Sr2BiInS5 in Cmc21 / ML-r2SCAN+rVV10 / hole mass: 0.87 m_e
tetragonal ordered Pt3Si0.5Ge0.5 in P4/mmm / ML-r2SCAN+rVV10 / formation energy: -0.34 eV/atom
orthorhombic MoCo3 in Pmmn / ML-r2SCAN / phonon-limited resistivity at 300 K: 37.3 μΩ cm
monoclinic LaBi3Se6 in P21/m, Fe_La defect / ML-HSE06 (remark: further charges may be stable) / transition level above valence band (0/-1): 0.15 eV
rhombohedral V4As8S21O7 in R3, temp. 300 K / ML-r2SCAN+U / isotopically pure lattice thermal conductivity: 1.26 W/(m K)
Be6Al2O9 in P-31m / ML-r2SCAN / mean linear thermal expansion at 300 K: 5.4 ppm/K
CrTiS3 in R-3, neutral S vacancy, S-rich / ML-r2SCAN+rVV10 / formation energy: 3.44 eV
trigonal Nb5N4 in P321 / ML-r2SCAN, quasi-harmonic to first order / mean linear thermal expansion at 300 K by r2SCAN: 5.5 10⁻⁶/K
amorphous SiO2-Sc2O3-Ta2O5-Al2O3 (23.7 mol% Sc2O3, 10.1 mol% Ta2O5 and 10.1 mol% Al2O3, balance SiO2) / an ML model of a learned potential / density: 3.65 g/cm³
GaN–Mg0.125Cd0.25Zn0.625O heterointerface, (10−10) orientation, at the in-plane lattice constant of ZnO / ML-HSE06 + spin-orbit coupling (remark: this method failed a lab check) / hole barrier from the first layer into the second: 0.04 eV
triclinic RuP3 in P-1, S_P defect / ML-HSE06 (remark: further charges may be stable) / transition level above valence band (0/-1): 1.83 eV
rhombohedral MgNiPt3O8 in R-3m / ML-r2SCAN+U / hole mass: 3.4 m_e
ScI2 in P21/c / ML-r2SCAN / electronic permittivity by r2SCAN: 7.07
Rb3KGa4O8 in P21/c / ML-r2SCAN / electronic permittivity: 2.92
Pt3Sn(111)/anti-CdI2-type Ta2C(0001) stack / ML-r2SCAN+rVV10 (remark: this method failed a lab check) / work of separation: 5.01 J/m²
orthorhombic NdRhO3(100) covered by orthorhombic MoO3(100) / ML-r2SCAN+rVV10 (remark: this method failed a lab check) / work of separation: 1.08 J/m²
hexagonal Ga(ClO3)3 in P63, O_i defect / ML-r2SCAN with HSE06 band edges (remark: further charges may be stable) / transition level above valence band (+1/0): 1.70 eV
hexagonal CaMnFeO4 in P-6 / ML-r2SCAN+U / formation energy: -2.28 eV/atom
amorphous Te65As16Si11Se8 / ML-HSE06 (remark: a learned potential made the glass) / estimated gap without tail states: 1.46 eV
α-B6O(10-11) covered by cubic ZnTe(110), coincidence cell 2 / ML-r2SCAN+rVV10 (remark: this method failed a lab check) / work of separation: 1.61 J/m²
monolayer Sb2Te3 on Cd(0001) / ML-r2SCAN+rVV10 / unrelaxed work of separation: 0.49 J/m²
monoclinic Y8IrAu2 in C2/m / ML-r2SCAN / formation energy: -0.57 eV/atom
orthorhombic C8H7N3S2 in P212121 / ML-r2SCAN / electronic permittivity: 3.23
orthorhombic AlS2I in I212121, (011)-oriented surface / ML-r2SCAN / surface energy: 0.08 J/m2